Learned estimates of DFT results for known or invented materials

formula; symmetry; method; remark; rate of change of the band gap with pressure [meV/GPa]
Cs2NaP3O6S3; P213; ML-DFT (r2SCAN); -; 131
SmAg3Se3; R-3; ML-DFT (r2SCAN); 4f levels left out; 21
NaGdCdI₆; P2/c; ML-r2SCAN+rVV10; -; -55
CsCa5Cl11; C2/m; ML-r2SCAN+rVV10; -; -29
SrSc₂(P₂O₇)₂; P-1; ML-DFT (r2SCAN); -; 59
BaIrLaTeO₆; P1; ML-r2SCAN+U; -; 11
Au2SbAlS4; I-42m; ML-DFT (r2SCAN); -; -63
RbTi₂(PO₄)₃; R-3c; ML-DFT (r2SCAN); -; 48
CdAl₂SnSb₄; P312; ML-r2SCAN+rVV10; -; 60
NaFeNbS₃; P2₁/m; ML-r2SCAN+rVV10; -; -9
ScSF; Amm2; ML-r2SCAN+rVV10; -; -16
pyrochlore Tl₂Ge₂O₇; -; ML-r2SCAN+U; -; 37
RbRuVO₆; C2/c; ML-DFT (r2SCAN); -; -4
SrPt₄As₆; C2/c; ML-DFT (r2SCAN); -; 11
Pb₃(SeO₃)₂I₂; P2₁; ML-DFT (r2SCAN); -; -64
CdZnFe4O8; P-1; ML-r2SCAN+U; -; -9